According to ML-r2SCAN+rVV10 with HSE06 band edges, BaF2 (111) grown on MgI2 (0001) has a valence offset (film less substrate) of -2.23 eV.
According to ML-DFT-r2SCAN, the copper–scandium anti-site defect pair in orthorhombic ScCuC2 (Amm2) (charge: 0) has an energy to exchange two nearby atoms of 3.44 eV.
According to ML-HSE06 + SOC, a Si0.84375Ge0.15625/In0.3125Al0.5625Ga0.125P heterostructure grown on Si0.75Ge0.25(001) (remark: this method failed a lab check) has a hole barrier from the first layer into the second of 0.47 eV.
According to ML-r2SCAN with hybrid band edges, the Si0.9Mg0.1O1.9/Si heterojunction (remark: a learned potential made the glass; this method failed a lab check) has an electron barrier of 2.89 eV.
At the ML-DFT-r2SCAN level, trigonal Y2TeS3 (P-3m1) shows an electronic permittivity by r2SCAN of 7.08.
According to ML-r2SCAN+rVV10, CaF2 (111) on a tetragonal GeO2 (110) substrate (remark: this method failed a lab check) has a work of separation of 0.88 J/m².
At the ML-DFT-HSE06 level, rhombohedral RbGaAl2Cl8 (R-3) shows a predicted band gap of 5.54 eV.
At the ML-DFT-r2SCAN level, a (213) slab of tetragonal YV2Ga4 (I4/mmm) shows a surface energy of 1.56 J/m2.
According to ML-r2SCAN+rVV10, a-SiBPOx (Si:B:P = 49:32:19) (remark: a learned potential made the glass) has a Young's modulus of 48.5 GPa.
According to ML-DFT-r2SCAN, hexagonal Sc3AsC2 (P63/mmc) has a predicted band gap of 0.00 eV.
According to ML-r2SCAN+rVV10, monoclinic BaAg2SiTeS3 (P21) has a formation energy of -0.93 eV/atom.
According to ML-r2SCAN+rVV10, monoclinic C12H4Cl8CrN2 (C2/c) has a predicted band gap of 1.09 eV.
According to ML-DFT-r2SCAN, a neutral oxygen vacancy in monoclinic Ti3SnO8 (P2/m) (under oxygen-rich conditions) has a formation energy of 4.06 eV.
According to ML-DFT-r2SCAN, Ti2V5C4N3 (R-3m) has a bulk modulus of 312 GPa.
According to ML-r2SCAN on a learned potential's paths, sodium vacancy (Vac_Na) diffusion in cubic Na3VSe4 (I-43m) (ion charge: 2, path: the easiest) has a migration barrier of 0.23 eV.
At the ML-DFT-r2SCAN level, a (100) slab of tetragonal ScMnCuP2 (I-4m2) shows a surface energy of 0.92 J/m2.
According to ML-r2SCAN+rVV10 with HSE06 band edges, the interface between Re (0001) and scheelite-type BaWO4 (101) has an electron barrier of 2.06 eV.
According to ML-r2SCAN+rVV10, a-BiZrTeOx (Bi:Zr:Te = 38:34:28) (remark: a learned potential made the glass) has a formation energy of -2.11 eV/atom.
At the ML-r2SCAN+rVV10 level, a bilayer of YPS4 (remark: this method failed a lab check) shows a work of separation of 0.217 J/m².
According to ML-r2SCAN+rVV10, a bilayer of Ti5P2S4 (remark: this method failed a lab check) has a work of separation of 0.396 J/m².
At the ML-r2SCAN+rVV10 on a learned potential's paths level, cesium vacancy (V_Cs) diffusion in orthorhombic Cs2MnCrS4 (Fddd) (ion charge: 1, path: the easiest) shows a migration barrier of 0.53 eV.
At the ML-r2SCAN with HSE06 band edges level, ZrNi3/AlN (0001) (remark: this method failed a lab check) shows an electron barrier of 3.01 eV.
According to ML-DFT-r2SCAN, a-AlSrSiOx (Al:Sr:Si = 49:29:22) (remark: a learned potential made the glass) has a predicted gap with tail states of 4.13 eV.
At the ML-DFT-r2SCAN level, the a-SiO2/a-HfO2 interface with Gd–Sc oxide interlayer (cation ratio 50:50, total cation dose 3.6×10¹⁴ cm⁻²) (remark: a learned potential made the glass; this method failed a lab check; the HfO2 is largely crystalline) shows a threshold shift of -0.297 V.
According to ML-r2SCAN+U and HSE06, LiAgCo2O4 (P63/mmc) has a static dielectric constant of 10.0.
At the ML-r2SCAN and r2SCAN+rVV10 level, hexagonal Ba2Tm14Te15Se11 (P63) shows an electronic permittivity of 8.5.
According to ML-r2SCAN+rVV10, a (21-31) slab of rhombohedral Mg2CaB6O12 (R-3) has a surface energy of 0.90 J/m2.
At the ML-r2SCAN+rVV10 level, 1L-WSi2N4 supported on W (100) shows a unrelaxed work of separation of 1.07 J/m².
At the ML-r2SCAN+rVV10 with HSE06 band edges level, BiFeO3 (11-20) grown on ZnSnP2 (101) shows a valence offset (film less substrate) of -1.85 eV.
According to ML-DFT-r2SCAN, monoclinic Ba8RhPt2Sb (P2/m) has a plasma frequency of 1.61 eV.
At the ML-DFT-r2SCAN level, KMgAlO3 (C2/c) shows an electronic permittivity by r2SCAN of 2.71.
At the ML-DFT-r2SCAN level, HfOs on amorphous HfSiO4 (remark: a learned potential made the glass; this method failed a lab check) shows an effective work function of 4.05 eV.